# Learned estimates of DFT results for known or invented materials

SrMg6Zn6 in Immm; ML-r2SCAN meta-GGA; sunlight absorbed by an opaque piece: 20.5 %
TaCuGa5 in P4/mmm; ML-r2SCAN meta-GGA; sunlight absorbed by an opaque piece: 32.7 %
SrLa$_{4}$Nb$_{2}$Ni$_{3}$Ag$_{11}$ in P2, No. 3; ML-r2SCAN meta-GGA; sunlight absorbed by an opaque piece: 39.9 %
intermetallic Nb$_{12}$ZnGa$_{3}$ in Pmmm, No. 47; ML-r2SCAN meta-GGA; sunlight absorbed by an opaque piece: 35.9 %
zirconium titanium oxide (Zr$_{8}$Ti$_{3}$O$_{2}$) in C2/m, No. 12; ML-r2SCAN meta-GGA; sunlight absorbed by an opaque piece: 41.3 %
aluminum gallium copper selenide (AlGaCuSe$_{5}$) in Pmc2$_{1}$, No. 26; ML-r2SCAN meta-GGA; sunlight absorbed by an opaque piece: 72.8 %
BaLa$_{6}$Zn$_{6}$Sn$_{15}$Ir$_{9}$ in P-4m2, No. 115; ML-r2SCAN meta-GGA; sunlight absorbed by an opaque piece: 47.6 %
V$_{4}$GeC$_{2}$Sn in P-6m2, No. 187; ML-r2SCAN meta-GGA; sunlight absorbed by an opaque piece: 43.5 %
La3Ga2B2Mo2Pd15 in C222; ML-r2SCAN meta-GGA; sunlight absorbed by an opaque piece: 43.5 %
intermetallic Rh$_{3}$Mg$_{4}$ in R-3m, No. 166; ML-r2SCAN meta-GGA; sunlight absorbed by an opaque piece: 37.7 %
intermetallic In$_{4}$PdAgAu$_{2}$ in R-3m, No. 166; ML-r2SCAN meta-GGA; sunlight absorbed by an opaque piece: 19.9 %
strontium platinum silver antimonide (Sr$_{2}$Pt$_{3}$AgSb$_{4}$) in P-4m2, No. 115; ML-r2SCAN meta-GGA; sunlight absorbed by an opaque piece: 44.7 %
TaOGa in C2/m, No. 12; ML-r2SCAN meta-GGA; sunlight absorbed by an opaque piece: 52.0 %
TbCu2Al2 in P4/nmm; ML-r2SCAN meta-GGA; sunlight absorbed by an opaque piece: 35.1 %
Zr$_{3}$Ir$_{2}$PdZn$_{2}$Sn in Amm2, No. 38; ML-r2SCAN meta-GGA; sunlight absorbed by an opaque piece: 44.1 %
magnesium indium germanide (Mg$_{2}$In$_{3}$Ge$_{2}$) in P-1, No. 2; ML-r2SCAN meta-GGA; sunlight absorbed by an opaque piece: 23.5 %